# Machine-learning estimates for materials that may not exist (not calculations)

Crystal	Symmetry	Functional	Largest longitudinal open-circuit electric field per unit uniaxial stress [mV m/N]
NaNiIO6	P312	ML-r²SCAN	23
SrYCuBiO5	P4mm	ML-PBEsol+U	80